amorphous Si54Ti35Ca11 oxide by ML-r2SCAN+rVV10 (remark: a learned potential made the glass) → volumetric mass density 2.82 g/cm3
triclinic Al2GeO5 (P-1, triclinic) by ML-r2SCAN+rVV10 → compression modulus 190 GPa